{"formula": "monoclinic CuScMo2O8", "sg": "C2/c", "xc": "ML-DFT (r2SCAN)", "effective mass of electrons [mₑ]": 2.16}
{"formula": "crystalline Nb3Ta on top of HfSiO4, interfacial oxygen 4.5 nm⁻²", "xc": "ML-DFT (r2SCAN)", "remark": "a learned potential made the glass", "W_sep (unrelaxed) [J/m2]": 1.68}
{"formula": "P6/mmm TaB2(10-12) on R3m GeTe(11-20)", "xc": "ML-r²SCAN+rVV10 with HSE06 band edges", "remark": "this method failed a lab check", "electron injection barrier [eV]": 0.54}
{"formula": "bcc wolfram", "case": "isolated Ti impurity", "xc": "ML-DFT (r2SCAN)", "enthalpy of solution from the pure element [eV]": -0.75}
{"formula": "monoclinic Ca2Au3Si", "sg": "Pm", "xc": "ML-DFT (r2SCAN)", "formation energy per atom [eV per atom]": -0.73}
{"formula": "monoclinic Mg8Pt2Cu", "sg": "C2/m", "xc": "ML-DFT (r2SCAN)", "formation energy per atom [eV per atom]": -0.41}
{"formula": "melt-quenched amorphous LaNbTiOx (La:Nb:Ti = 38:35:27)", "xc": "ML-DFT (r2SCAN)", "remark": "a learned potential made the glass", "total dielectric constant (electronic + ionic)": 24.1}
{"formula": "amorphous Al48Ta46Si6 oxide", "xc": "an ML model of a learned potential", "mass density [g/cm3]": 5.17}
{"formula": "β-Ga0.5Al1.5O3/β-Al0.25In0.5Ga1.25O3 interface, pseudomorphic on β-Al0.25Ga1.75O3(010)", "xc": "an ML model of a dielectric-dependent hybrid + spin-orbit coupling", "remark": "this method failed a lab check", "valence band lineup (β-Al1.5Ga0.5O3 measured from β-Al0.25In0.5Ga1.25O3) [eV]": -0.30}
{"formula": "melt-quenched amorphous Si0.365B0.635:H (15 at.% H, mass density 2.141 g cm⁻³)", "xc": "ML-r²SCAN+rVV10", "remark": "a learned potential made the glass", "modulus of elasticity [GPa]": 141}
{"formula": "film of P4_2/mnm TaO2(100) on Ama2 Sr2SnS4(010)", "xc": "ML-r²SCAN+rVV10 with HSE06 band edges", "remark": "this method failed a lab check", "electron injection barrier [eV]": 1.22}
{"formula": "AlAs0.4375Sb0.5625/In0.0625Ga0.9375P0.3125Sb0.6875 on GaAs(110)", "xc": "ML-HSE06 + spin-orbit coupling", "remark": "this method failed a lab check", "valence band lineup (AlAs0.4375Sb0.5625 measured from In0.0625Ga0.9375P0.3125Sb0.6875) [eV]": -0.51}
{"formula": "monoclinic ZnAl6ZrAs8", "sg": "Cm", "xc": "ML-DFT (r2SCAN)", "formation energy per atom [eV per atom]": -0.58}
{"formula": "Na0.5K0.5NbO3/LaScO3 interface, pseudomorphic on K0.5Ag0.5Ta0.25Nb0.75O3(001)", "xc": "an ML model of a dielectric-dependent hybrid + spin-orbit coupling", "remark": "this method failed a lab check", "valence band lineup (K0.5Na0.5NbO3 measured from LaScO3) [eV]": 0.03}
{"formula": "melt-quenched amorphous Ga–Ge–Se (6 at.% Ga, 33 at.% Ge and 61 at.% Se)", "xc": "ML-DFT (r2SCAN)", "remark": "a learned potential made the glass", "total dielectric constant (electronic + ionic)": 11.9}
{"formula": "tetragonal BeThV2O8", "sg": "I-4m2", "xc": "ML-DFT (r2SCAN)", "formation energy per atom [eV per atom]": -3.01}